Machine-learning estimates, not calculations

formula	functional	remark	interface separation energy [J m-2]
Ga(010)–CaMoO4(001) interface	ML-r2SCAN+rVV10	this method failed a lab check: a work of adhesion's change between two substrates	0.52